Machine-learning estimates, not calculations

wurtzite GaN (P63mc), P on N's site next to W on Ga's site
functional: ML-predicted HSE06
remark: shallow levels aren't counted
energy of the +1/0 transition above the valence band top: 2.81 eV

α-quartz SiO2 (P3221), 1NN complex of Re occupying one Si site with the N_i defect
functional: ML-HSE06
remark: shallow levels aren't counted
transition level above valence band (-1/-2): 7.41 eV

monoclinic HfO2, P on O's site next to interstitial F
functional: surrogate HSE06
remark: shallow levels aren't counted
0/-2 thermodynamic level (from VBM): 3.22 eV

wurtzite AlN (P63mc), complex of lithium at an aluminum site and a lithium atom at an interstitial site
functional: ML-estimated HSE06
remark: shallow levels aren't counted
transition level for +1/0 relative to the VBM: 0.58 eV

θ-Al2O3, Ga_Al-N_O pair
functional: ML-predicted HSE06
remark: shallow levels aren't counted
location of ε(+3/+1) above the valence band edge: 0.42 eV

silicon, As on Si's site next to Pd on Si's site
functional: ML-HSE06
remark: shallow levels aren't counted
transition level above valence band (0/-1): 1.02 eV

bulk hexagonal BN, Sc_B-N_i complex
functional: surrogate HSE06
remark: shallow levels aren't counted
thermodynamic charge transition level (+1/0) from the valence band: 1.14 eV

HfZrO4 (Pc), Al on the Hf site paired with Mg in place of one Zr atom, an ordered alloy
functional: ML-predicted HSE06
remark: shallow levels aren't counted
0/-1 level, VBM-referenced: 1.28 eV

cubic diamond (C), C interstitial paired with a K interstitial
functional: ML-estimated HSE06
remark: shallow levels aren't counted
0/-1 level relative to the VBM: 3.58 eV

β-Ga2O3 (C2/m), single Cl interstitial next to Mo occupying one Ga site
functional: ML-estimated HSE06
remark: shallow levels aren't counted
(+1/0) level measured from the valence band maximum: 2.94 eV